Machine-learning estimates, not calculations

When an interstitial oxygen atom complexed with zinc at the gallium position in wurtzite gallium nitride is calculated with ML-predicted hybrid DFT (HSE06) (remark: shallow levels aren't counted), the E(+1/0) - E_VBM is 0.27 eV.
We ran surrogate hybrid DFT (HSE06) on Sc on Al's site next to Se on N's site in wurtzite AlN (space group P63mc) (remark: shallow levels aren't counted) and found that its E(0/−1) - E_VBM is 5.57 eV.
We ran ML-hybrid DFT (HSE06) on Fe on Si's site next to Sr on Si's site in α-quartz SiO2 (space group P3221) (remark: shallow levels aren't counted) and found that its E(+1/0) - E_VBM is 1.15 eV.
We ran surrogate DFT (r2SCAN) on oxygen-vacancy-assisted migration of oxygen-site arsenic in rock salt magnesium oxide (space group Fm-3m, No. 225) (q = -1) and found that its migration barrier is 4.78 eV.
When hafnium at the cerium position complexed with hafnium at the cerium position in ceria (CeO₂) (space group Fm-3m, No. 225) is calculated with estimated hybrid DFT (HSE06), the complex binding energy (neutral defects, > 0 is attractive) is 0.23 eV.
When yttrium-vacancy-assisted migration of yttrium-site niobium in rhombohedral yttrium oxyfluoride (space group R-3m, No. 166) (q = -1) is calculated with ML-hybrid DFT (HSE06), the migration barrier is 3.4 eV.
When an interstitial vanadium atom complexed with an arsenic-site vacancy in zinc blende gallium arsenide is calculated with ML-estimated hybrid DFT (HSE06), the complex binding energy (Fermi level at the conduction band minimum, > 0 is attractive) is 1.68 eV.
When an oxygen-site vacancy complexed with indium at the silicon position in sinoite (disilicon dinitride oxide) is calculated with estimated hybrid DFT (HSE06) (remark: shallow levels aren't counted), the E(+1/−1) - E_VBM is 2.23 eV.
We ran estimated hybrid DFT (HSE06) on Mo on W's site next to Ti on W's site in 2H-WSe2 (space group P63/mmc) and found that its complex binding energy (neutral defects, > 0 is attractive) is -0.09 eV.
When yttrium at the strontium position complexed with iron at the titanium position in tetragonal strontium titanate is calculated with ML-estimated hybrid DFT (HSE06), the complex binding energy (neutral defects, > 0 is attractive) is 2.52 eV.
We ran ML-predicted DFT (r2SCAN) on migration of the vanadium interstitial in zinc blende gallium phosphide (space group F-43m, No. 216) (q = 0) and found that its migration barrier is 1.15 eV.
When an oxygen interstitial complexed with carbon at the oxygen position in baddeleyite (zirconia) is calculated with estimated hybrid DFT (HSE06), the complex binding energy ((C_O–Oᵢ)⁺² formed from C_O⁺⁴ + Oᵢ⁻², > 0 is attractive) is 4.17 eV.
When an interstitial hydrogen atom complexed with scandium at the germanium position in alpha-quartz germanium dioxide is calculated with ML-predicted hybrid DFT (HSE06), the complex binding energy (Fermi level in the middle of the gap, > 0 is attractive) is 1.41 eV.
When sulfur at the carbon position complexed with copper at the carbon position in 3C-silicon carbide is calculated with estimated hybrid DFT (HSE06), the complex binding energy ((Cu_C–S_C)⁺² formed from Cu_C⁰ + S_C⁺², > 0 is attractive) is 0.33 eV.
We ran surrogate hybrid DFT (HSE06) on a tellurium-site vacancy complexed with iodine at the tellurium position in zinc blende cadmium telluride and found that its complex binding energy (Fermi level at the valence band maximum, > 0 is attractive) is -0.44 eV.
When C on O's site next to Cl on O's site in bixbyite In2O3 (space group Ia-3) is calculated with ML-predicted hybrid DFT (HSE06), the complex binding energy ((C_O–Cl_O)⁰ formed from C_O⁺² + Cl_O⁺¹ + 3 e⁻, > 0 is attractive) is 0.11 eV.
When antisite zinc on the oxygen sublattice complexed with tin at the indium position in IGZO (InGaZnO₄) (space group P2/m, No. 10) (ordered arrangement of the alloy atoms) is calculated with ML-hybrid DFT (HSE06), the complex binding energy ((Sn_In–Zn_O)⁰ formed from Sn_In⁺¹ + Zn_O⁻¹, > 0 is attractive) is 0.91 eV.
We ran surrogate hybrid DFT (HSE06) on W on Si's site next to interstitial Cr in ZrSiO4 (space group I41/amd) and found that its complex binding energy ((W_Si–Crᵢ)⁻¹ formed from W_Si⁻¹ + Crᵢ⁰, > 0 is attractive) is 1.5 eV.
When silicon at the zirconium position complexed with scandium at the hafnium position in HZO (HfZrO₄) (space group Pc, No. 7) (ordered arrangement of the alloy atoms) is calculated with surrogate hybrid DFT (HSE06) (remark: shallow levels aren't counted), the E(−1/−2) - E_VBM is 5.17 eV.
We ran ML-predicted DFT (r2SCAN) on migration of the nitrogen interstitial in rhombohedral lanthanum aluminate (space group R-3c, No. 167) (q = -1) and found that its migration barrier is 1.28 eV.
We ran estimated hybrid DFT (HSE06) on an interstitial nickel atom complexed with fluorine at the oxygen position in rutile tin dioxide (space group P4₂/mnm, No. 136) and found that its complex binding energy ((F_O–Niᵢ)⁺³ formed from F_O⁺¹ + Niᵢ⁺², > 0 is attractive) is -0.76 eV.
When silicon at the nitrogen position complexed with silver at the boron position in h-boron nitride is calculated with ML-estimated hybrid DFT (HSE06) (remark: shallow levels aren't counted), the E_CBM - E(+2/+1) is 4.28 eV.
We ran ML-predicted hybrid DFT (HSE06) on an interstitial hydrogen atom complexed with manganese at the silicon position in β-silicon nitride and found that its complex binding energy ((Mn_Si–Hᵢ)⁻³ formed from Mn_Si⁻² + Hᵢ⁻¹, > 0 is attractive) is -0.68 eV.
When migration of the chlorine interstitial in bixbyite scandium oxide (space group Ia-3, No. 206) (q = +3) is calculated with ML-predicted hybrid DFT (HSE06), the migration barrier is 2.02 eV.
When a fluorine interstitial complexed with tantalum at the calcium position in fluorite calcium fluoride is calculated with ML-predicted hybrid DFT (HSE06), the complex binding energy ((Ta_Ca–Fᵢ)⁻³ formed from Ta_Ca⁻² + Fᵢ⁻¹, > 0 is attractive) is -0.61 eV.
When sulfur at the oxygen position complexed with carbon at the gallium position in β-gallium oxide (space group C2/m, No. 12) is calculated with ML-hybrid DFT (HSE06), the complex binding energy ((C_Ga–S_O)⁺⁵ formed from C_Ga⁺¹ + S_O⁺⁴, > 0 is attractive) is 0.86 eV.
When migration of the nickel interstitial in garnet YAG (space group Ia-3d, No. 230) (q = +1) is calculated with surrogate DFT (r2SCAN), the migration barrier is 0.5 eV.
We ran ML-estimated hybrid DFT (HSE06) on a substitutional tellurium atom complexed with a substitutional phosphorus atom in cubic diamond (carbon) (remark: shallow levels aren't counted) and found that its E_CBM - E(+3/+2) is 3.77 eV.
When an interstitial hydrogen atom complexed with a substitutional titanium atom in alpha-germanium is calculated with estimated hybrid DFT (HSE06) (remark: shallow levels aren't counted), the E(+1/−1) - E_VBM is 0.36 eV.
We ran ML-predicted hybrid DFT (HSE06) on interstitial Co next to interstitial F in hexagonal La2O3 (space group P-3m1) (remark: shallow levels aren't counted) and found that its E(+1/0) - E_VBM is 2.6 eV.
We ran ML-DFT (r2SCAN) on migration of the nitrogen interstitial in hcp cobalt (space group P6₃/mmc, No. 194) and found that its migration barrier is 1.16 eV.
We ran ML-hybrid DFT (HSE06) on a zinc-site vacancy complexed with scandium at the zinc position in wurtzite zinc oxide (space group P6₃mc, No. 186) (remark: shallow levels aren't counted) and found that its E(0/−1) - E_VBM is 0.69 eV.